A fitted model's guesses for real and hypothetical materials

CrPS3 homobilayer; ML-r2SCAN+rVV10 (remark: this method failed a lab check); ideal work of separation 0.270 J/m2
bilayer TaPt2Te2; ML-r2SCAN+rVV10 (remark: this method failed a lab check); ideal work of separation 0.387 J/m2
bilayer HfGeTe4; ML-r2SCAN+rVV10 (remark: this method failed a lab check); ideal work of separation 0.345 J/m2
bilayer Hf2PTe2; ML-r2SCAN+rVV10 (remark: this method failed a lab check); ideal work of separation 0.355 J/m2
Fe3S4 homobilayer; ML-r2SCAN+rVV10 (remark: this method failed a lab check); ideal work of separation 0.381 J/m2
bilayer AgSbP2Se6; ML-r2SCAN+rVV10 (remark: this method failed a lab check); ideal work of separation 0.270 J/m2
YI3 homobilayer; ML-r2SCAN+rVV10 (remark: this method failed a lab check); ideal work of separation 0.171 J/m2
ZrSeS4 homobilayer; ML-r2SCAN+rVV10 (remark: this method failed a lab check); ideal work of separation 0.260 J/m2
HfNI homobilayer; ML-r2SCAN+rVV10 (remark: this method failed a lab check); ideal work of separation 0.277 J/m2
bilayer SiP2S6; ML-r2SCAN+rVV10 (remark: this method failed a lab check); ideal work of separation 0.259 J/m2
bilayer ScHCl; ML-r2SCAN+rVV10 (remark: this method failed a lab check); ideal work of separation 0.232 J/m2
HfTeSe4 homobilayer; ML-r2SCAN+rVV10 (remark: this method failed a lab check); ideal work of separation 0.276 J/m2
bilayer LuSeBr; ML-r2SCAN+rVV10 (remark: this method failed a lab check); ideal work of separation 0.224 J/m2
Zn(OH)2 homobilayer; ML-r2SCAN+rVV10 (remark: this method failed a lab check); ideal work of separation 0.530 J/m2
Li2WSe4 homobilayer; ML-r2SCAN+rVV10 (remark: this method failed a lab check); ideal work of separation 0.205 J/m2
CrPSe3 homobilayer; ML-r2SCAN+rVV10 (remark: this method failed a lab check); ideal work of separation 0.287 J/m2
InSiSe3 homobilayer; ML-r2SCAN+rVV10 (remark: this method failed a lab check); ideal work of separation 0.251 J/m2
Mg2Ga2Se5 homobilayer; ML-r2SCAN+rVV10 (remark: this method failed a lab check); ideal work of separation 0.250 J/m2
AgLi2S2O6F6 homobilayer; ML-r2SCAN+rVV10 (remark: this method failed a lab check); ideal work of separation 0.216 J/m2
bilayer NbVSe4; ML-r2SCAN+rVV10 (remark: this method failed a lab check); ideal work of separation 0.352 J/m2
V4Co2PdSe12 homobilayer; ML-r2SCAN+rVV10 (remark: this method failed a lab check); ideal work of separation 0.376 J/m2
bilayer TiH3 (group 151); ML-r2SCAN+rVV10 (remark: this method failed a lab check); ideal work of separation 0.427 J/m2
FeCBr homobilayer; ML-r2SCAN+rVV10 (remark: this method failed a lab check); ideal work of separation 0.270 J/m2
bilayer BiCl3; ML-r2SCAN+rVV10 (remark: this method failed a lab check); ideal work of separation 0.192 J/m2
ScAgP2S6 homobilayer; ML-r2SCAN+rVV10 (remark: this method failed a lab check); ideal work of separation 0.242 J/m2
I2TeO6 homobilayer; ML-r2SCAN+rVV10 (remark: this method failed a lab check); ideal work of separation 0.517 J/m2
bilayer Bi3Se4; ML-r2SCAN+rVV10 (remark: this method failed a lab check); ideal work of separation 0.315 J/m2
GaTe homobilayer; ML-r2SCAN+rVV10 (remark: this method failed a lab check); ideal work of separation 0.232 J/m2
ZnC4B2H4Cl2 homobilayer; ML-r2SCAN+rVV10 (remark: this method failed a lab check); ideal work of separation 0.249 J/m2
TiSeTe homobilayer; ML-r2SCAN+rVV10 (remark: this method failed a lab check); ideal work of separation 0.338 J/m2
AlGeTe homobilayer; ML-r2SCAN+rVV10 (remark: this method failed a lab check); ideal work of separation 0.241 J/m2
CdSeO3(H2O) homobilayer; ML-r2SCAN+rVV10 (remark: this method failed a lab check); ideal work of separation 0.256 J/m2